| crystal | space group | system | functional | electron band mass [m0] |
|---|---|---|---|---|
| aluminum tantalate | I41md, #109 | - | ML-r²SCAN+rVV10 | 1.3 |
| SrTi2F10 | C2/c, #15 | - | ML-r2SCAN meta-GGA | 8 |
| CsSO4F | P-1, #2 | - | ML-r2SCAN meta-GGA | 21 |
| LiLuS2O8 | P-3m1 | - | ML-r2SCAN meta-GGA | 0.9 |
| BaAl2Te4 | I422, #97 | - | ML-r²SCAN+rVV10 | 0.3 |
| rock salt sodium hydride | - | - | ML-r²SCAN+rVV10 | 0.5 |
| Fe(NH3)4(NO2)2 | C2/m, #12 | - | ML-r²SCAN+U+rVV10 | 8 |
| Ca3Cd2As2Se2 | P21/m, #11 | - | ML-r²SCAN+rVV10 | 0.24 |
| BaPbGe2S6 | Cmcm, #63 | - | ML-r2SCAN meta-GGA | 0.9 |
| SiOF2 | P21, #4 | - | ML-r²SCAN+rVV10 | 0.6 |
| TiP3N6 | Cmmm, #65 | - | ML-r²SCAN+rVV10 | 3 |
| Rb2AgNbS4 | Fddd, #70 | carriers: both | ML-HSE06 with spin-orbit coupling where it matters, over all directions | 2.5 |